Calculated results with some random noise added

| Crystal | Space group | System | Functional | Remark | Result |
|---|---|---|---|---|---|
| 2H-WS2 | P63/mmc | vacancy of W next to interstitial H | approximate HSE06 hybrid DFT | - | association energy (neutral defects, isolated defects minus complex) 2.01 eV |
| monoclinic ZrO₂ | - | Ga incorporated on the Zr sublattice (Ga_{Zr}) | approximate HSE06 hybrid DFT | - | (-1/0) acceptor level above the valence band 0.86 eV |
| GaN | - | Brᵢ migration, charge state -1 | approximate r2SCAN meta-GGA | - | migration barrier for 3D percolation 1.44 eV |
| quartz (SiO₂) | P3₂21, trigonal | Sn–C defect pair (Sn_{Si}–C_{O}) | approximate HSE06 hybrid DFT | C_O–Sn_Si(+2) may not be converged; the host may rearrange around C_O–Sn_Si(+2) | association energy ((C_{O}-Sn_{Si})⁺² from C_{O}⁺² + Sn_{Si}⁰, isolated defects minus complex) 2.77 eV |
| alpha-Al₂O₃ | - | Ti–Mg defect pair (Ti_{Al}–Mg_{Al}) | approximate HSE06 hybrid DFT | - | association energy (Fermi level in the middle of the gap, isolated defects minus complex) 0.73 eV |
| ZnO | - | H–H defect pair (Hᵢ–Hᵢ) | approximate HSE06 hybrid DFT | - | (0/+2) transition level below the conduction band 0.12 eV |
| Ge | - | S–Bi defect pair (S_{Ge}–Bi_{Ge}) | approximate HSE06 hybrid DFT | a level of Bi_Ge–S_Ge(0) may be missing | association energy (neutral defects, isolated defects minus complex) 1.1 eV |
| HfO2 | Pca21 | Sc on Hf's site next to interstitial H | approximate HSE06 hybrid DFT | - | association energy ((Sc_{Hf}-Hᵢ)⁻² from Sc_{Hf}⁻¹ + Hᵢ⁻¹, isolated defects minus complex) 0.11 eV |
| anatase (TiO₂) | - | Y–N defect pair (Y_{Ti}–N_{O}) | approximate HSE06 hybrid DFT | - | association energy (Fermi level at the conduction band minimum, isolated defects minus complex) -0.91 eV |
| 4H-SiC | P6₃mc, hexagonal | N–P defect pair (Nᵢ–P_{Si}) | approximate HSE06 hybrid DFT | N_i can rearrange into a lower defect | association energy ((P_{Si}-Nᵢ)⁰ from P_{Si}⁺¹ + Nᵢ⁻¹, isolated defects minus complex) 1.04 eV |
| rhombohedral YOF | R-3m, rhombohedral | Niᵢ migration, rhombohedral, charge state 0 | approximate r2SCAN meta-GGA | - | migration barrier within the (0 0 1) plane 0.91 eV |
| Si | - | Se–Ga defect pair (Se_{Si}–Ga_{Si}) | approximate HSE06 hybrid DFT | - | (0/+1) donor level above the valence band 0.84 eV |
| InP | - | Zn–N defect pair (Zn_{In}–N_{P}) | approximate HSE06 hybrid DFT | - | association energy ((N_{P}-Zn_{In})⁻¹ from N_{P}⁰ + Zn_{In}⁻¹, isolated defects minus complex) 0.2 eV |
| InGaZnO4 | P2/m | Sn on In's site next to a vacancy of O, an ordered alloy | approximate HSE06 hybrid DFT | - | association energy (Fermi level at the conduction band minimum, isolated defects minus complex) 0.38 eV |
| 2H-WSe₂ | - | vacancy–P defect pair (V_{Se}–P_{Se}) | approximate HSE06 hybrid DFT | - | association energy (neutral defects, isolated defects minus complex) 0.31 eV |
| monoclinic ZrHfO₄ | Pc, monoclinic | Y–Sr defect pair (Y_{Zr}–Sr_{Hf}), an ordered alloy | approximate HSE06 hybrid DFT | the host may rearrange around Sr_Hf–Y_Zr(+1); the host may rearrange around Sr_Hf(+2); the host may rearrange around Y_Zr(+1) | association energy (Fermi level at the host's own trapped hole's level, isolated defects minus complex) 0.29 eV |
| hafnon (HfSiO₄) | - | Ti–Al defect pair (Ti_{Hf}–Al_{Si}) | approximate HSE06 hybrid DFT | - | (-3/-2) triple acceptor level above the valence band 6.59 eV |
| AlAs | - | vacancy–Be defect pair (V_{As}–Be_{Al}) | approximate HSE06 hybrid DFT | the host may rearrange around Be_Al–v_As(-2) | (-2/-1) double acceptor level above the valence band 1.96 eV |
| sinoite (Si₂N₂O) | - | N–F defect pair (N_{O}–F_{O}) | approximate HSE06 hybrid DFT | - | association energy ((F_{O}-N_{O})⁺¹ from F_{O}⁺¹ + N_{O}⁰, isolated defects minus complex) 0.77 eV |
| cubic CaF₂ | Fm-3m, cubic | fluorine divacancy (V_{F}–V_{F}) | approximate HSE06 hybrid DFT | - | association energy ((V_{F}-V_{F})⁺² from V_{F}⁺¹ + V_{F}⁺¹, isolated defects minus complex) -1.33 eV |
| cubic Y₂O₃ | Ia-3, cubic | Heᵢ migration, bixbyite, charge state 0 | approximate HSE06 hybrid DFT | - | migration barrier for 3D percolation 0.59 eV |
| hexagonal Si₃N₄ | P6₃/m, hexagonal | Gaᵢ migration, β-phase, charge state +1 | approximate r2SCAN meta-GGA | - | Em along [0 0 1] 0.22 eV |
| AlN | - | Ti–Si defect pair (Ti_{Al}–Si_{Al}) | approximate HSE06 hybrid DFT | - | (+1/+2) double donor level above the valence band 2.79 eV |
| c-BAs | - | H–Be defect pair (Hᵢ–Be_{B}) | approximate HSE06 hybrid DFT | - | (-2/0) transition level below the conduction band -0.21 eV |
| zinc-blende GaP | F-43m | Zn on Ga's site next to a vacancy of P | approximate HSE06 hybrid DFT | v_P can rearrange into a lower defect | association energy ((Zn_{Ga}-V_{P})⁻¹ from Zn_{Ga}⁻¹ + V_{P}⁰, isolated defects minus complex) 0.74 eV |
| beta-Ga2O3 | C2/m | Hf on Ga's site next to N on O's site | approximate HSE06 hybrid DFT | - | association energy ((Hf_{Ga}-N_{O})⁺³ from Hf_{Ga}⁺¹ + N_{O}⁺², isolated defects minus complex) -0.78 eV |
| GaAs | - | O–Ga defect pair (O_{As}–Ga_{As}) | approximate HSE06 hybrid DFT | - | association energy ((Ga_{As}-O_{As})⁺¹ from Ga_{As}⁰ + O_{As}⁺¹, isolated defects minus complex) 0.63 eV |
| In2O3 | Ia-3 | F migration by the vacancy mechanism, bixbyite, on O's site, paired with a vacancy of O, charge +1 | approximate r2SCAN meta-GGA | r2SCAN's barrier changed by -0.48 eV from the smaller supercell to the larger, so it may not be converged in the cell's size; The final single points moved r2SCAN's barrier by +0.17 eV, so it depends on the k-points, or on which electronic state a run finds; At the lowest form or the saddle a carrier is only weakly bound, and spreads over much of the supercell | migration barrier for 3D percolation 1.23 eV |
| ZnTe | - | H–Cl defect pair (Hᵢ–Cl_{Te}) | approximate HSE06 hybrid DFT | - | (0/+2) transition level above the valence band 0.69 eV |
| MgO | - | H–Li defect pair (Hᵢ–Li_{Mg}) | approximate HSE06 hybrid DFT | - | association energy ((Li_{Mg}-Hᵢ)⁻² from Li_{Mg}⁻¹ + Hᵢ⁻¹, isolated defects minus complex) -0.05 eV |
| cubic diamond (C) | - | C self-interstitial (Cᵢ) | approximate HSE06 hybrid DFT | - | (-1/0) acceptor level above the valence band 4.46 eV |
| cubic BN | - | Mg–Be defect pair (Mg_{B}–Be_{B}) | approximate HSE06 hybrid DFT | - | association energy ((Be_{B}-Mg_{B})⁰ from Be_{B}⁻¹ + Mg_{B}⁺¹, isolated defects minus complex) 0.75 eV |